F12InMo3 [R-3, no. 148] was studied in ML-DFT-HSE06, where its predicted energy gap equals 3.12 eV.
Bi4MoTe4Zn [C2, no. 5] was studied in ML-DFT-r2SCAN, where its bulk elastic modulus equals 25.4 GPa.
AgMg(110) on Al2O3(0001) (corundum structure) was studied in ML-r²SCAN+rVV10 (remark: this method failed a lab check), where its work of interfacial separation per unit area equals 1.49 J/m^2.
Within ML-DFT-r2SCAN, Ga3RuSr2 [P-4, no. 81] is found to have a mean linear CTE at 300 K of 13.8 ppm/K.
SrAu2P3 [P21/c] (at 300 K) was studied in ML-DFT-r2SCAN, where its lattice thermal conductivity without isotope scattering equals 1.24 W/(m K).
Mg16Te7 [I-43m] was studied in ML-r²SCAN, quasi-harmonic to first order, where its r²SCAN orientation-averaged coefficient of linear thermal expansion at 300 K equals 19.3 ppm/K.
As4NiO8Zn [Cm, no. 8] was studied in ML-r²SCAN+U, where its E_form equals -1.34 eV/atom.
Within ML-r²SCAN+rVV10, a-Al27.9Si8.5Sr2.3O61.2 (remark: a learned potential made the glass) is found to have an elastic modulus of 119 GPa.
Within ML-r²SCAN+rVV10, ClF4Rb5 [C2/m, no. 12] is found to have a predicted energy gap of 5.66 eV.
GaErO3 on top of GaN was studied in ML-r²SCAN with hybrid band edges (remark: a learned potential made the glass; this method failed a lab check; 4f levels left out), where its conduction-band offset (GaErO3 minus GaN) equals 0.96 eV.
Within ML-DFT-HSE06, BrCs6F2H3 [C2/m, no. 12] is found to have a predicted energy gap of 4.17 eV.
Within ML-r²SCAN, quasi-harmonic to first order, Ge2Lu [Fd-3m, no. 227] is found to have a r²SCAN orientation-averaged coefficient of linear thermal expansion at 300 K of 16.6 ppm/K.